Approximate values: calculated results with some random noise added.

Turning to a silicon–carbon defect pair (SiB–CB) in c-BN, the approximate PBE0 (0/2+) charge transition level above the VBM amounts to about 3.9 eV.
Note on the S-segregated Σ5(210) boundary in Cu (interstitial position 1): GB segregation energy E_seg per defect with approximate HSE06 (Ansatz, on a learned potential's structure, mesh ang: 32) is about -1.03 eV.
Property: partition energy in In0.5Ga0.5P relative to GaAs; system: selenium substituted for arsenic or phosphorus at the interface between In0.5Ga0.5P and the GaAs(001) substrate (1.56 x 10^14 cm^-2); approximate HSE06 value: about -0.3 eV.
System: MoSe2 monolayer supported on NiAl(110) (remark: this method failed a lab check: a barrier's change between two contacts, against spectra); functional: approximate r2SCAN+rVV10 with HSE06 band edges; p-type barrier height: about 1.28 eV.
For the bulk-to-site segregation energy for the Si/amorphous Ti0.50Si0.50 interface (sample 14) with Se in place of Si at site 2 of layer 2 (neighboring atoms: 2 Ti and 3 Si), the approximate r2SCAN (VASP, relaxed) value is -2.02 eV.
With exchange and correlation described by approximate r²SCAN, the maximum saddle-point energy of jumps in which the solute moves for N migration by the vacancy mechanism in HfSiO4 (I41/amd, zircon-type, on O's site, paired with a vacancy of O, charge +1) (remark: In r2SCAN a form with the empty site further from the guest, or the host further rearranged, lies up to 0.4 eV below the lowest compact form) is about 2.59 eV.
If approximate HSE06 is used for a magnesium–fluorine defect pair (MgZn–FO) in InGaZnO4 (P2/m, ordered alloy phase), the resulting association energy for neutral pair from neutral constituents (positive if bound) is about 0.2 eV.
At the approximate HSE06 level, the metastable (3-/2-) charge transition level below the CBM for Na on Cd's site next to a vacancy of Cd in zinc-blende CdTe (F-43m) is about 0.3 eV.
